{"formula": "Ca₂ZrTiSi₂O₁₀", "sg": "P1̄, #2", "case": "Ta-on-Zr substitution, in the growth regime where the defect forms most readily", "xc": "ML-r2SCAN with HSE06 band edges", "remark": "further charges may be stable", "formation energy with Fermi level in mid gap [eV]": -1.28}
{"formula": "Bi₂O₃", "sg": "P2₁/c, #14", "case": "F-on-O substitution, in the growth regime where the defect forms most readily", "xc": "ML-r2SCAN with HSE06 band edges", "remark": "further charges may be stable", "formation energy with Fermi level in mid gap [eV]": -0.02}
{"formula": "AgCuHgGeTe₄", "sg": "I4̄, #82", "case": "H interstitial", "xc": "an ML model of the study of a defect (r2SCAN, against HSE06's band edges)", "remark": "further charges may be stable", "defect's formation energy in mid-gap, under the growth that favours it [eV]": 1.46}
{"formula": "SrMgAsF", "sg": "P4/nmm", "case": "As on F's site, in the growth that favours it most", "xc": "ML-r2SCAN with HSE06 band edges", "remark": "further charges may be stable", "formation energy with Fermi level in mid gap [eV]": 3.09}
{"formula": "HfS2", "sg": "P63/mmc", "case": "Cl on S's site, in the growth that favours it most", "xc": "ML-r2SCAN+rVV10 with HSE06 band edges", "remark": "further charges may be stable", "formation energy with Fermi level in mid gap [eV]": -0.43}
{"formula": "Sr₂Al₂O₅", "sg": "Ima2, #46", "case": "Mg-on-Al substitution", "xc": "an ML model of the study of a defect (r2SCAN, against HSE06's band edges, with one trapped carrier's self-interaction removed)", "remark": "further charges may be stable", "defect's formation energy in mid-gap, under the growth that favours it [eV]": -0.86}
{"formula": "Sn₂S₃", "sg": "P2₁/c, #14", "case": "interstitial S, in the growth regime where the defect forms most readily", "xc": "ML-r2SCAN+rVV10 with HSE06 band edges", "remark": "further charges may be stable", "formation energy with Fermi level in mid gap [eV]": 1.04}
{"formula": "Eu6SeO12", "sg": "R-3", "case": "Eu on Se's site, in the growth that favours it most", "xc": "ML-r2SCAN with HSE06 band edges", "remark": "further charges may be stable", "formation energy with Fermi level in mid gap [eV]": 1.58}